{"compound": "InAs/In₀.₅₆₂₅Al₀.₃₇₅Ga₀.₀₆₂₅As₀.₇₅P₀.₂₅ heterojunction, strained to AlP (001)", "method": "ML-HSE06+SOC", "remark": "this method failed a lab check", "conduction band offset of the second layer with respect to the first layer [eV]": 0.6}
{"compound": "In₀.₄₃₇₅Al₀.₅₆₂₅As₀.₃₇₅P₀.₆₂₅/Al₀.₈₁₂₅Ga₀.₁₈₇₅As₀.₈₁₂₅Sb₀.₁₈₇₅ heterojunction, strained to InP (001)", "method": "ML-HSE06+SOC", "remark": "this method failed a lab check", "conduction band offset of the second layer with respect to the first layer [eV]": 0.1}
{"compound": "AlSb/InₓGa₁₋ₓP (x = 0.9375) heterojunction, strained to InP (001)", "method": "ML-HSE06+SOC", "remark": "this method failed a lab check", "conduction band offset of the second layer with respect to the first layer [eV]": -0.6}
{"compound": "GaAs₁₋ₓSbₓ (x = 0.5)/GaAs₁₋ₓPₓ (x = 0.125) heterojunction, strained to InP (001)", "method": "ML-HSE06+SOC", "remark": "this method failed a lab check", "conduction band offset of the second layer with respect to the first layer [eV]": -0.2}